Machine-learning estimates for real and hypothetical materials (not calculations):

Task: estimate the ML-PBEsol result for Mg9Sc16Ti3Pt3Rh (Pmmm).
Answer: room-temperature resistivity 131 micro-ohm cm

Task: estimate the ML-r2SCAN result for Cr (chromium) (Pm-3n, no. 223).
Answer: room-temperature resistivity 19.4 micro-ohm cm

Q: What does ML-r2SCAN give for TaVRh6 (P4/mmm)?
A: The room-temperature resistivity is 12.2 micro-ohm cm.

Task: estimate the ML-PBEsol result for BeTi3B5 (P-62m, no. 189).
Answer: room-temperature resistivity 7.2 micro-ohm cm

Q: What does ML-PBEsol give for Au2Cu2Mn4N (I4/mmm, no. 139)?
A: The room-temperature resistivity is 30.5 micro-ohm cm.

Task: estimate the ML-r2SCAN result for NaNbAs2 (P63/mmc, no. 194).
Answer: room-temperature resistivity 79 micro-ohm cm

Q: What does ML-r2SCAN give for CuZn2ZrMg2 (P4/mmm, no. 123)?
A: The room-temperature resistivity is 15.1 micro-ohm cm.

Task: estimate the ML-r2SCAN result for Al3Au2PtZrHf2 (Amm2, no. 38).
Answer: room-temperature resistivity 48 micro-ohm cm

Q: What does ML-r2SCAN give for SnZnGd (P63/mmc, no. 194)?
A: The room-temperature resistivity is 38.2 micro-ohm cm.

Task: estimate the ML-r2SCAN result for CuZr3C (Cmcm, no. 63).
Answer: room-temperature resistivity 70 micro-ohm cm

Q: What does ML-r2SCAN give for SrMgSi (P4/nmm)?
A: The room-temperature resistivity is 83 micro-ohm cm.

Task: estimate the ML-r2SCAN result for Ti6ONb5 (C2/m, no. 12).
Answer: room-temperature resistivity 111 micro-ohm cm

Q: What does ML-PBEsol + SOC give for PbTe3 (Cmcm)?
A: The room-temperature resistivity is 42.8 micro-ohm cm.

Task: estimate the ML-r2SCAN result for Be4Co3Si2 (R3m, no. 160).
Answer: room-temperature resistivity 13.5 micro-ohm cm

Task: estimate the ML-r2SCAN result for Mo2Ti2C3 (C2/m, no. 12).
Answer: room-temperature resistivity 31.8 micro-ohm cm

Task: estimate the ML-r2SCAN result for AlZn6Li (Fm-3m, no. 225).
Answer: room-temperature resistivity 7.1 micro-ohm cm